These calculated values have been blurred a little, so none is exact.

Our approximate r²SCAN estimate of the partition energy ΔE$_{part}$ (Si$_{0.5}$Ge$_{0.5}$ − Si) for Tl_Ge or Tl_Si at the Si$_{0.5}$Ge$_{0.5}$/Si(110) interface (impurity sheet density 1.19×10¹⁴ cm⁻²) (remark: the alloy is an ordered stand-in) is -0.1 eV.
Checked the approximate r²SCAN partitioning energy (bulk In$_{0.5}$Al$_{0.5}$P minus bulk In$_{0.5}$Ga$_{0.5}$P) for arsenic substituted for phosphorus at the interface of In$_{0.5}$Al$_{0.5}$P grown on In$_{0.5}$Ga$_{0.5}$P(001) (impurity sheet density 1.55×10¹⁴ cm⁻²) and got 0.03 eV.
The approximate HSE06 data give the partition energy ΔE$_{part}$ (Si$_{0.5}$Ge$_{0.5}$ − Si) for N_Ge or N_Si at the Si$_{0.5}$Ge$_{0.5}$/Si(001) interface (impurity sheet density 1.69×10¹⁴ cm⁻²) (remark: another sort of site lies lower; the alloy is an ordered stand-in) as 0.2 eV.
The short answer is that the approximate r²SCAN partition energy ΔE$_{part}$ (Si$_{0.5}$Ge$_{0.5}$ − Si) for the chlorine interstitial defect at the interface formed by Si$_{0.5}$Ge$_{0.5}$ on the (110) face of silicon (impurity sheet density 1.19×10¹⁴ cm⁻²) (remark: the alloy is an ordered stand-in) is -0.10 eV.
As for Mn in place of Al or Ga at the interface of Al0.5Ga0.5As on GaAs(001) (1.56×10¹⁴ per cm²), the partitioning energy (bulk Al$_{0.5}$Ga$_{0.5}$As minus bulk GaAs) with approximate HSE06 comes out at 0.05 eV.
For the partition energy ΔE$_{part}$ (Si$_{0.5}$Ge$_{0.5}$ − Ge) of gallium replacing germanium or silicon at the interface of Si$_{0.5}$Ge$_{0.5}$ grown on (001)-oriented germanium (impurity sheet density 1.55×10¹⁴ cm⁻²) (remark: the alloy is an ordered stand-in), approximate r²SCAN yields 0.3 eV.
Next is interstitial copper at the interface of germanium grown on (110)-oriented silicon (impurity sheet density 1.59×10¹⁴ cm⁻²) (remark: another sort of site lies lower), where approximate HSE06 puts the solute energy difference (germanium interior minus silicon interior) at 0.3 eV.
This section concerns interstitial O at the Ge/Si$_{0.25}$Ge$_{0.75}$(001) interface (impurity sheet density 1.59×10¹⁴ cm⁻²) (remark: the alloy is an ordered stand-in), whose dopant energy in bulk Ge relative to bulk Si$_{0.25}$Ge$_{0.75}$ in approximate r²SCAN is about 1.8 eV.
Turning to interstitial Br at the Si/Si$_{0.75}$Ge$_{0.25}$(001) interface (impurity sheet density 1.66×10¹⁴ cm⁻²) (remark: the alloy is an ordered stand-in), the approximate HSE06 dopant energy in bulk Si relative to bulk Si$_{0.75}$Ge$_{0.25}$ amounts to about 0.1 eV.
Turning to nitrogen substituted for arsenic at the interface of In$_{0.25}$Ga$_{0.75}$As grown on GaAs(001) (impurity sheet density 1.56×10¹⁴ cm⁻²), the approximate r²SCAN partitioning energy (bulk In$_{0.25}$Ga$_{0.75}$As minus bulk GaAs) amounts to -0.15 eV.
Question: For Cu as an interstitial at the interface of Al0.25Ga0.75As on GaAs(001) (1.56×10¹⁴ per cm²), what is the partitioning energy (bulk Al$_{0.25}$Ga$_{0.75}$As minus bulk GaAs) in approximate HSE06? Answer: about -0.1 eV.
The entry for Sn in place of Ga or In at the interface of In0.25Ga0.75N on GaN(0001) (2.85×10¹⁴ per cm²) records the approximate HSE06 partitioning energy (bulk In$_{0.25}$Ga$_{0.75}$N minus bulk GaN) as -0.26 eV.
The value we adopt for the approximate r²SCAN partitioning energy (bulk In$_{0.5}$Al$_{0.5}$P minus bulk In$_{0.5}$Ga$_{0.5}$P) of substitutional Sc on the Al, Ga or In site at the In$_{0.5}$Al$_{0.5}$P/In$_{0.5}$Ga$_{0.5}$P(001) heterointerface (impurity sheet density 1.55×10¹⁴ cm⁻²) is 0.03 eV.
Result for C_Ge or C_Si at the Si$_{0.5}$Ge$_{0.5}$/Si(111) interface (impurity sheet density 1.95×10¹⁴ cm⁻²) (remark: the alloy is an ordered stand-in), approximate r²SCAN level, partition energy ΔE$_{part}$ (Si$_{0.5}$Ge$_{0.5}$ − Si): 0.0 eV.
The approximate r²SCAN value of the partitioning energy (bulk Al$_{0.25}$Ga$_{0.75}$N minus bulk GaN) for the Cd-on-Al or Cd-on-Ga substitutional defect at the interface of Al$_{0.25}$Ga$_{0.75}$N on (0001) GaN (impurity sheet density 2.85×10¹⁴ cm⁻²) is about 0.06 eV.
